Machine-learning estimates, not calculations

m-HfO$_2$, Ag-for-Hf substitution complexed with a F interstitial defect by ML-estimated HSE (remark: shallow levels aren't counted) => transition level above valence band (-1/-2) 1.37 eV
2H-WSe$_2$, As-for-Se substitution complexed with a Cd-for-W substitution by ML-estimated HSE => binding energy (positive if they attract) (As_Se(0) + Cd_W(0) → As_Se–Cd_W(0)) 0.48 eV
4H-SiC, C antisite on the Si site complexed with a Nb-for-Si substitution by estimated HSE => binding energy (positive if they attract) (C_Si(0) + Nb_Si(-1) → C_Si–Nb_Si(-1)) 0.33 eV
C (Fd-3m), S on C's site next to interstitial Na by ML-predicted HSE => binding energy (positive if they attract) (S_C(+2) + Na_i(+1) → S_C–Na_i(+3)) -2.32 eV
alpha-Al$_2$O$_3$ (R$\bar{3}$c, no. 167), Sb-for-Al substitution complexed with a Cu interstitial defect by surrogate HSE => binding energy (positive if they attract) (Sb_Al(+2) + Cu_i(+1) → Sb_Al–Cu_i(+3)) -0.6 eV
monoclinic Ga$_2$O$_3$, Ti-for-Ga substitution complexed with the Ga self-interstitial by surrogate HSE (remark: shallow levels aren't counted) => transition level above valence band (+3/+1) 3.63 eV
rutile GeO$_2$, Ba-for-Ge substitution complexed with a Cr interstitial defect by ML-estimated HSE (remark: shallow levels aren't counted) => transition level above valence band (+3/+2) 0.11 eV
diamond cubic Si (Fd-3m), interstitial Li next to interstitial N by surrogate HSE (remark: shallow levels aren't counted) => transition level above valence band (+1/0) 0.17 eV
quartz (SiO$_2$) (P3$_2$21, no. 154), Hf-for-Si substitution complexed with a Zn-for-Si substitution by surrogate HSE => binding energy (positive if they attract) (Hf_Si(0) + Zn_Si(-1) → Hf_Si–Zn_Si(-1)) 0.42 eV
TiO$_2$ (P4$_2$/mnm, no. 136), Ge hopping between interstitial positions, rutile, neutral by ML-r²SCAN => migration barrier 0.89 eV
ZB GaAs, Hf-for-Ga substitution complexed with a N-for-As substitution by estimated HSE => binding energy (positive if they attract) (between neutral defects) 0.42 eV
bixbyite In$_2$O$_3$, Zr-for-In substitution complexed with a Ni interstitial defect by estimated HSE => binding energy (positive if they attract) (between neutral defects) 0.05 eV
zinc blende Si$_{0.5}$Ge$_{0.5}$, B-for-Ge substitution complexed with a P-for-Si substitution, an ordered alloy by ML-predicted HSE => binding energy (positive if they attract) (B_Ge(-1) + P_Si(+1) → B_Ge–P_Si(0)) 0.23 eV
CaF2 (Fm-3m), As on F's site next to Nb on Ca's site by ML-estimated HSE => binding energy (positive if they attract) (As_F(0) + Nb_Ca(+2) → As_F–Nb_Ca(+2)) 2.22 eV
cubic BN, Cd-for-B substitution complexed with a vanadium interstitial defect by ML-estimated HSE => binding energy (positive if they attract) (Fermi level at the valence band's top) 1.8 eV
diamond-cubic Ge, substitutional La atom complexed with a Ni interstitial defect by estimated HSE => binding energy (positive if they attract) (between neutral defects) 0.55 eV